Estimated by a model fitted to DFT

* Pd(111) on Ba3P2O8(0001): surrogate r2SCAN+rVV10 (remark: this method failed a lab check: work of separation) ideal work of separation (W_sep) 0.56 J/m²
* V3S(110) on VP(10-10): surrogate r2SCAN+rVV10 ideal work of separation (W_sep) 2.94 J/m²
* LiNbO2(0001) on ScAlN2(100) [wurtzite (11-20)]: surrogate r2SCAN+rVV10 ideal work of separation (W_sep) 1.61 J/m²
* Sb2Te(0001) on PtSi(011): surrogate r2SCAN+rVV10 ideal work of separation (W_sep) 0.81 J/m²
* Be(0001) on Ni3P(110): surrogate r2SCAN+rVV10 ideal work of separation (W_sep) 3.2 J/m²
* Ce(001) on RuB2(110) (ruthenium diboride structure): surrogate r2SCAN+rVV10 (remark: this method has passed no lab check, and failed one on pairs that react) separation work 3.96 J/m²
* Ti3O(10-10) on FePd(101): surrogate r2SCAN+rVV10 ideal work of separation (W_sep) 3.54 J/m²
* ZrAl3(001) on In(101): surrogate r2SCAN+rVV10 ideal work of separation (W_sep) 1.68 J/m²
* NbIr3(110) on Hf(10-11): surrogate r2SCAN+rVV10 ideal work of separation (W_sep) 6.19 J/m²
* P-3m1 Co2AlSi2(0001) on R3m InGaZnO4(11-20): surrogate r2SCAN+rVV10 (remark: this method failed a lab check: work of separation) ideal work of separation (W_sep) 1.74 J/m²
* KCl(100) on SrIn2O4(001): surrogate r2SCAN+rVV10 ideal work of separation (W_sep) 0.58 J/m²
* Fm-3m Ir(100) on P-3m1 NiTe2(0001): surrogate r2SCAN+rVV10 ideal work of separation (W_sep) 2.71 J/m²
* Pnma LaYO3(001) on Fm-3m MgO(100): surrogate r2SCAN+rVV10 ideal work of separation (W_sep) 0.88 J/m²
* P4/mmm NbRu(111) on P63/mmc RhTe(10-10): surrogate r2SCAN+rVV10 ideal work of separation (W_sep) 2.75 J/m²
* Ta2B(101) on AlB2-type YSi2(10-10): surrogate r2SCAN+rVV10 ideal work of separation (W_sep) 4.05 J/m²
* Li(100) on NdPt2(100): surrogate r2SCAN+rVV10 ideal work of separation (W_sep) 2.4 J/m²